# Surrogate-model predictions for real and hypothetical materials (not first-principles results)

V_S in CsErMg13Se9S6 (space group Cmcm) was studied in ML-r²SCAN+rVV10 with HSE06 band edges (remark: further charges may be stable; 4f levels left out), where its charge-state transition level (+1/0) referenced to the VBM equals 2.31 eV.

Within ML-r²SCAN+rVV10 with HSE06 band edges, F on S's site in Ba2P2S6 (space group P21/c) (remark: further charges may be stable) is found to have a charge-state transition level (+1/0) referenced to the VBM of 1.88 eV.

Within ML-hybrid DFT (HSE06), V_P in RbP10 (space group P-1) (remark: further charges may be stable) is found to have a charge-state transition level (+1/0) referenced to the VBM of 0.48 eV.

Ni on Cu's site in Cu2CdGeTe3S (space group Cm) was studied in ML-r²SCAN+rVV10 with HSE06 band edges (remark: further charges may be stable), where its charge-state transition level (+1/0) referenced to the VBM equals 0.28 eV.

Within ML-r²SCAN with HSE06 band edges, O on Se's site in ZnRh2Se4 (space group Fd-3m) (remark: further charges may be stable) is found to have a charge-state transition level (+1/0) referenced to the VBM of 0.27 eV.

Within ML-r²SCAN with HSE06 band edges, Ni_Ga in CsGaSi3P4 (space group P21/m) (remark: further charges may be stable) is found to have a charge-state transition level (+1/0) referenced to the VBM of 0.21 eV.

Within ML-hybrid DFT (HSE06), O on Si's site in K5Na2LiSi8 (space group Pbca) (remark: further charges may be stable) is found to have a charge-state transition level (+1/0) referenced to the VBM of 0.76 eV.

S_i in BeIn2S4 (space group Fd-3m) was studied in ML-r²SCAN with HSE06 band edges (remark: further charges may be stable), where its charge-state transition level (+1/0) referenced to the VBM equals 0.88 eV.

Fe_Mg in Mg2GeO4 (space group Imma) was studied in ML-hybrid DFT (HSE06) (remark: further charges may be stable), where its charge-state transition level (+1/0) referenced to the VBM equals 3.24 eV.

Within ML-r²SCAN with HSE06 band edges, La_Ba in BaCa3Ge2 (space group Pmc21) (remark: further charges may be stable) is found to have a charge-state transition level (+1/0) referenced to the VBM of 0.69 eV.

Hg_Be in Be3HgSe4 (space group Pmn21) was studied in ML-r²SCAN+rVV10 with HSE06 band edges (remark: further charges may be stable), where its charge-state transition level (+1/0) referenced to the VBM equals 0.01 eV.

Within ML-r²SCAN with HSE06 band edges, Nb_Ti in Cu2TiSe3 (space group C2/m) (remark: further charges may be stable) is found to have a charge-state transition level (+1/0) referenced to the VBM of 0.51 eV.

Within ML-r²SCAN with HSE06 band edges, Zr_O in Zr8O15 (space group P1) (remark: further charges may be stable) is found to have a charge-state transition level (+1/0) referenced to the VBM of 0.98 eV.

Mo_Zn in Mg3ZnSe4 (space group P-43m) was studied in ML-hybrid DFT (HSE06) (remark: further charges may be stable), where its charge-state transition level (+1/0) referenced to the VBM equals 1.68 eV.

Al_i in In2GaAlP4 (space group I-42m) was studied in ML-hybrid DFT (HSE06) (remark: further charges may be stable), where its charge-state transition level (+1/0) referenced to the VBM equals 2.14 eV.

Within ML-hybrid DFT (HSE06), Zn_Ga in Ga2O3 (space group C2/m) (remark: further charges may be stable) is found to have a charge-state transition level (+1/0) referenced to the VBM of 0.41 eV.